Note: every value here is a machine-learned estimate of the named method's result; none was calculated or measured. Some random noise has been added.

If you need the relaxed work of separation (impurity left on the energetically preferred surface) for baddeleyite-type HfO2 (-111) coated with Cu (001), with sulfur at 1/3 monolayer coverage at the boundary (remark: not checked against measurements), ML-r2SCAN gives 0.3 J/m^2.
Density functional theory with ML-r²SCAN+rVV10 puts the relaxed work of adhesion for W (110) on polar orthorhombic hafnia-type HfO2 (210) with an amount of silicon equivalent to 0.47 ML trapped beneath the film (remark: this method failed a lab check: a work of adhesion's change between two substrates) at 1.5 J/m^2.
ML-r²SCAN+rVV10 impurity-modified work of separation for a layer of Pt (111) on a substrate of baddeleyite-type ZrO2 (001) with 2.8 chlorine atoms per square nanometre sandwiched between them (remark: this method failed a lab check: a work of adhesion's change between two substrates): about 0.4 J/m^2.
For Co (0001) bonded to WO3 (001) with 1/3 ML of boron in between (remark: not checked against measurements), the ML-r2SCAN work of separation (relaxed, with the impurity staying on whichever surface gives the lower energy) is about 0.9 J/m^2.
System: CuPd (110) on La2SiO5 (-101) with 12.4 chlorine atoms per square nanometre between them (remark: this method failed a lab check: a work of adhesion's change between two substrates); functional: ML-r²SCAN+rVV10; impurity-modified work of separation: 1.0 J/m^2.
In ML-r²SCAN+rVV10, the relaxed work of separation (cost per unit area of detaching the film, with the impurity on the more favourable face) associated with the Cu (111)/NiGe (011) interface after the addition of 4.2 oxygen atoms per square nanometre (remark: this method has passed no lab check, and failed one on pairs that react) is 1.9 J/m^2.
Our ML-r2SCAN estimate of the relaxed work of adhesion for Zn (0001) in contact with LiGaO2 (100) across an interface containing silicon at a dose of 3.2e14 cm^-2 (remark: not checked against measurements) is 1.0 J/m^2.
The relaxed film-substrate work of separation that ML-r²SCAN+rVV10 assigns to TiN (001) in contact with polar orthorhombic hafnia-type ZrO2 (210) across an interface containing an amount of titanium equivalent to 0.35 ML (remark: this method failed a lab check: a work of adhesion's change between two substrates) is about 3.1 J/m^2.
When the K (110)/N-terminated Ta2N (0001) interface after the addition of 4.1 atoms of boron per square nanometre (remark: not checked against measurements) is treated with ML-r2SCAN, the impurity-modified work of separation is about 1.0 J/m^2.
If you need the impurity-modified work of separation for the Ce (001)/TaSi2 (10-11) interface after the addition of 11.7 carbon atoms per square nanometre (remark: not checked against measurements), ML-r2SCAN gives about 1.8 J/m^2.
For a system consisting of Ni (111) on HfSiO4 (100) with manganese at an areal density of 2.6 nm^-2 trapped beneath the film (remark: not checked against measurements), the ML-r2SCAN work of separation (relaxed separated slabs minus the joined interface, per unit area, with the impurity on its preferred side) is 0.77 J/m^2.
Using ML-r²SCAN+rVV10, we find that the separation energy per unit area (after relaxation, impurity kept on the side that minimizes the energy) for the Pt (001)/TeO2 (101) interface with aluminum at an areal density of 7.7 nm^-2 (remark: this method failed a lab check: a work of adhesion's change between two substrates) is about 3.04 J/m^2.
The short answer is that the ML-r2SCAN relaxed adhesion energy (work per area to split the interface, minimized over which surface keeps the impurity) for In (101) in contact with ZrSi2 (001) across an interface containing 6.4 sulfur atoms per square nanometre (remark: not checked against measurements) is about 0.41 J/m^2.
For the relaxed separation work of CaO (001) coated with Fe (110), with 13.1 atoms of carbon per square nanometre at the boundary (remark: not checked against measurements), ML-r2SCAN yields about 0.5 J/m^2.
Result for the Nb (110)/MgTiO3 (10-14) junction incorporating an amount of hydrogen equivalent to 2/3 ML (remark: this method failed a lab check: a work of adhesion's change between two substrates), ML-r²SCAN+rVV10 level, relaxed separation energy per unit area: 1.5 J/m^2.
For a film of Mo (110) on CaO (110) with 6.2e14 atoms/cm² of fluorine at the interface (remark: this method failed a lab check: a work of adhesion's change between two substrates), the interfacial work of separation (both surfaces relaxed, impurity retained by the one that binds it more strongly) at the ML-r²SCAN+rVV10 level of theory is about 1.75 J/m^2.
Our ML-r2SCAN estimate of the relaxed interfacial work of separation for the Ag (111)/baddeleyite-type ZrO2 (-111) boundary decorated with 1.00 ML of chlorine (remark: not checked against measurements) is 0.27 J/m^2.
